Machine-learning estimates for known or invented materials (not calculations):

Formula; Space group; System; Theory; Remark; Result
AgZn on amorphous SiO2; -; -; ML-r2SCAN meta-GGA; "a learned potential made the glass; this method failed a lab check"; EWF 3.98 eV
CuLaIO₆; C2, monoclinic; -; ML-r2SCAN meta-GGA; -; electron band mass 10.1 m₀
Ga₄GeSb₂Te; I4̄2m, tetragonal; -; ML-r2SCAN+rVV10; -; estimated E_gap 0.53 eV
RhSeCl; C2/m; -; ML-r2SCAN+rVV10; -; estimated E_gap 1.13 eV
Mo₄₂Ni₄₀N₁₂W₆ glass; -; -; ML-r2SCAN meta-GGA; a learned potential made the glass; formation energy E_f 0.06 eV/atom
PdRbPS₄ (0 0 1); I4/mcm, tetragonal; -; ML-r2SCAN+rVV10; -; IP 4.61 eV
YPtGe (yttrium platinum germanide); Pnma, orthorhombic; neutral platinum vacancy (VPt), platinum-rich environment; ML-r2SCAN meta-GGA; -; ΔEf 2.72 eV
Sr₈Ca₆LaAg₄ intermetallic; P4̄, tetragonal; -; ML-r2SCAN meta-GGA; -; plasma energy 1.74 eV